Values estimated by a neural network for real and hypothetical materials (not calculations)

We ran ML-r2SCAN+rVV10 on Hf29.4Ga2.7Si1.7O66.2 glass (remark: a learned potential made the glass) and found that its density is 8.86 g/cm³.

We ran ML-HSE06 hybrid DFT on Li_Ca in monoclinic Ca2 O6 Pt1 Sn1 (No. 14) (remark: further charges may be stable) and found that its transition level above valence band (0/-1) is 0.31 eV.

We ran ML-r2SCAN+rVV10 on amorphous Si11Ge10Te71S8 (remark: a learned potential made the glass) and found that its formation energy is -0.01 eV/atom.

We ran ML-r2SCAN meta-GGA on tetragonal Ir2 Sn2 Y1 (No. 139) and found that its mean linear thermal expansion at 300 K is 10.0 ppm/K.

We ran ML-r2SCAN with HSE06 band edges on Sb_Sn in orthorhombic Ca1 Sn1 Sr1 (No. 62) (remark: further charges may be stable) and found that its transition level above valence band (+1/0) is 0.67 eV.

We ran ML-r2SCAN meta-GGA on a-SiO2/CeO_x/a-HfO2 (remark: a learned potential made the glass; this method failed a lab check; the HfO2 is largely crystalline) and found that its threshold shift is -0.486 V.

We ran ML-HSE06 hybrid DFT on monoclinic Ir1 Nb1 O6 Sn1 (No. 8) and found that its electronic permittivity is 5.68.

We ran ML-r2SCAN meta-GGA on tetragonal Hf7 Pd31 Sb1 Ti7 (No. 87) and found that its shear modulus is 56 GPa.

When In_i in tetragonal In2 S3 (No. 109) (at the defect's most favorable μ limit) is calculated with ML-r2SCAN+rVV10 with HSE06 band edges (remark: further charges may be stable), the formation energy with Fermi level in mid gap is 0.31 eV.

We ran ML-r2SCAN meta-GGA on monoclinic Ag3 Ca1 Sb2 (20-1) (No. 12) and found that its work function is 4.09 eV.

We ran ML-r2SCAN+rVV10 on cubic Se1 Te1 V1 (110) (No. 198) and found that its surface energy is 0.70 J/m².

We ran ML-r2SCAN+U+rVV10 on trigonal Cl6 Mn2 Sr1 (No. 162) and found that its mean electron mass is 4.4 electron masses.

When a Sn(100) coating on C-terminated MoC(0001) is calculated with ML-r2SCAN+rVV10 (remark: this method failed a lab check), the work of separation is 2.95 J/m².

When cubic Co6 Ni1 Pt1 (No. 225) is calculated with ML-r2SCAN meta-GGA, the energy of formation is -0.01 eV per atom.

When As_Si in cubic Fe1 Ru1 Si1 Ti1 (No. 216) (at the defect's most favorable μ limit) is calculated with ML-r2SCAN with HSE06 band edges (remark: further charges may be stable), the formation energy with Fermi level in mid gap is 1.62 eV.

We ran ML-r2SCAN+rVV10 on CsMgSbTe4 (P21/m) and found that its predicted band gap is 0.56 eV.

We ran ML-r2SCAN meta-GGA on monoclinic Rh1 Sn1 Te1 (010) (No. 14) and found that its surface energy is 0.94 J/m².

When the (121) surface of CaYGaS4 (Pnma) is calculated with ML-r2SCAN meta-GGA, the ionization potential is 5.89 eV.

We ran ML-r2SCAN meta-GGA on BeAu on InAlAs2(001) and found that its interface energy is 0.73 J/m².

When rhombohedral Bi1 Li2 Sb1 Se4 (No. 166) is calculated with ML-HSE06 with spin-orbit coupling where it matters, averaged at 300 K, over all directions, the mean hole mass in HSE06 is 0.49 mₑ.

We ran ML-r2SCAN+rVV10 on triclinic As1 Nb1 Ni3 P3 V1 (No. 1) and found that its bulk modulus is 175 GPa.

We ran ML-r2SCAN+rVV10 on a bilayer of Bi2TeSe2 (remark: this method failed a lab check) and found that its work of separation is 0.291 J/m².

We ran ML-HSE06 hybrid DFT on Ca3WO6 (P21/c) and found that its energy of formation is -2.86 eV per atom.

When monoclinic Fe2 Pd1 Pt1 V1 (No. 11) is calculated with ML-r2SCAN meta-GGA, the predicted band gap is 0.00 eV.

When P22.8In8O69.1 glass is calculated with ML-r2SCAN+rVV10 (remark: a learned potential made the glass), the Young's modulus is 56 GPa.

We ran ML-r2SCAN meta-GGA on tetragonal Cu2 Na1 Si2 (No. 139) and found that its energy of formation is -0.07 eV per atom.

When rhombohedral Ga1 O6 Sb1 Zn2 (No. 146) is calculated with ML-HSE06 hybrid DFT, the energy of formation is -1.59 eV per atom.

We ran ML-RPBE on orthorhombic Cu1 Ge1 Sr2 (120) (No. 19) and found that its adsorption energy of C by RPBE is 2.88 eV.

We ran ML-r2SCAN+rVV10 on tetragonal Ag1 S1 Sc1 Se3 Sr2 (No. 141) and found that its predicted band gap is 1.27 eV.

When GeAsSe glass (atomic ratio Ge:As:Se = 18:39:43) is calculated with ML-r2SCAN+rVV10 (remark: a learned potential made the glass), the Young's modulus is 20.2 GPa.

When monoclinic O19 Sr7 W4 (No. 12) is calculated with ML-r2SCANh (remark: without LO-TO splitting), the top optical phonon is 913 cm⁻¹.

We ran ML-r2SCAN meta-GGA on LaSe/AlN(10-10) and found that its interface energy is 1.80 J/m².